Estimates for ideal, clean interfaces

Formula & Method & Remark & Work of separation [J/m²] \\
\hline
rutile RuO$_{2}$(101) on a zircon-type CaCrO$_{4}$(110) substrate & surrogate r²SCAN+rVV10 & this method failed a lab check: work of separation & 0.88 \\
Pmmn Cu3Al(001) on Pnma TcP3(100) & surrogate r²SCAN+rVV10 & this method failed a lab check: work of separation & 2.19 \\
Al(111)/IrO$_{2}$(110) & surrogate r²SCAN+rVV10 & this method has passed no lab check, and failed one on pairs that react & 3.52 \\
rhombohedral Ba$_{2}$BiSbO$_{6}$(10-11) on an orthorhombic Ge$_{2}$ON$_{2}$(100) substrate & surrogate r²SCAN+rVV10 & - & 1.17 \\